Machine-learning estimates, not calculations

[estimated r2SCAN+rVV10] SrPd5 (10-10) (P6/mmm)/Cu3Au (111) (Pm-3m) junction: ideal work of separation = 3.25 J m-2